Estimated by a model fitted to DFT

Calculations on the +2 state of interstitially diffusing Ag in bixbyite Sc2O3 with surrogate r2SCAN yield a long-range migration barrier of 1.48 eV. With ML-HSE06, we obtain for Lu on Hf's site next to interstitial C in polar orthorhombic HfO2 (remark: shallow levels aren't counted) a location of ε(-1/-3) above the valence band edge of 3.94 eV. Calculations on interstitial chromium paired with a fluorine atom at an interstitial site in β-Ga2O3 [C2/m] with ML-estimated HSE06 yield a binding energy associated with Cr_i(+3) + F_i(-1) → Cr_i–F_i(+2) of 1.55 eV. With ML-HSE06, we obtain for As in interstitial configuration in the +1 charge state in ZnTe [F-43m] (zinc-blende) a kinetic barrier to long-range diffusion of 0.54 eV. Calculations on Y substituting for Ga beside Y replacing a Ga atom in wurtzite GaN [P63mc] with ML-predicted HSE06 yield a binding energy (Fermi level at the conduction band's bottom) of -0.11 eV. With ML-estimated HSE06, we obtain for a complex of a missing O atom and a Li interstitial in wurtzite ZnO an equilibrium binding energy at the conduction band's bottom of 0.1 eV. Calculations on a complex of a Ga_Al substitution and In in place of one Al atom in wurtzite AlN with ML-HSE06 yield a binding energy (positive if they attract) (Ga_Al(0) + In_Al(0) → Ga_Al–In_Al(0)) of -0.01 eV. Calculations on In on B's site next to interstitial Na in bulk hexagonal BN with ML-estimated HSE06 (remark: shallow levels aren't counted) yield a ε(0/-1) referenced to the valence band edge of 3.92 eV. With ML-HSE06, we obtain for a complex of Ge on the In site and interstitial K in bixbyite In2O3 a fixed-charge binding energy for Ge_In(+1) + K_i(+1) → Ge_In–K_i(+2) of -0.14 eV. Calculations on a vanadium interstitial next to a vacancy on the N sublattice in β-silicon nitride with ML-estimated HSE06 yield a binding energy E$_b$ (Fermi energy at the valence band edge, positive = bound) of -1.59 eV. With surrogate HSE06, we obtain for a complex of a C_Al substitution and a Cr interstitial in α-Al2O3 an energy lowering upon pairing, C_Al(+1) + Cr_i(+1) → C_Al–Cr_i(+2) of 1.41 eV. With ML-HSE06, we obtain for a Be_Ge substitution paired with an Y_Ge substitution in α-quartz GeO2 [P3121] (remark: shallow levels aren't counted) a transition level above valence band (+1/0) of 1.42 eV. Calculations on interstitial H next to interstitial K in α-quartz SiO2 with ML-predicted HSE06 yield a Fermi-level-dependent binding energy at mid-gap of -0.63 eV. With ML-estimated HSE06, we obtain for the nearest-neighbour pair of C substituting for As and one Li atom in place of a host Ga atom in zinc-blende GaAs [F-43m] a E_B (neutral) of 0.26 eV. With surrogate HSE06, we obtain for molybdenum replacing carbon neighboring vanadium at an interstitial site in 4H-SiC (remark: shallow levels aren't counted) a trap level Et − Ev (+/0) of 2.23 eV. Calculations on the nearest-neighbour configuration of Si at a site normally held by Zr and the Ge-on-Zr substitution in Hf0.5Zr0.5O2 in hafnia's polar orthorhombic form, with Hf and Zr in alternate (001) planes with estimated HSE06 yield a binding energy when E_F lies at the host's own trapped hole's level of 0.37 eV. Calculations on Mo(i), q = +4 in monoclinic ZrO2 with surrogate r2SCAN yield a migration enthalpy of 2.2 eV. Calculations on a Ni_i interstitial next to an extra, interstitial O atom in silicon with ML-estimated HSE06 yield a pair binding energy (Ni_i(0) + O_i(0) → Ni_i–O_i(0)) of 0.36 eV. With surrogate HSE06, we obtain for substitutional Fe on the Ti sublattice paired with substitutional W on the Ti sublattice in rutile TiO2 (remark: shallow levels aren't counted) a (+4/+3) level measured from the valence band maximum of 0.07 eV. With ML-predicted HSE06, we obtain for Cl substituting for Te and interstitial Li side by side in zinc-blende CdTe [F-43m] (remark: shallow levels aren't counted) a transition level above valence band (+2/0) of 1.38 eV. With ML-estimated HSE06, we obtain for the Se_N–V_N complex in charge state +2 in Si2N2O (orthorhombic) a migration barrier of 4.62 eV. With ML-HSE06, we obtain for Sn replacing a Zn atom beside Si on the O site in crystalline InGaZnO4, with Ga and Zn ordered in rows (remark: shallow levels aren't counted) a (+1/0) level measured from the valence band maximum of 1.73 eV. With ML-estimated HSE06, we obtain for a vanadium interstitial defect next to a germanium substitutional on calcium in calcium fluoride [Fm-3m] (remark: shallow levels aren't counted) a (0/+1) donor level above the valence band of 6.67 eV. Calculations on S on the O site paired with a O vacancy in charge state 0 in zircon, ZrSiO4 with surrogate r2SCAN yield a migration barrier of 4.03 eV.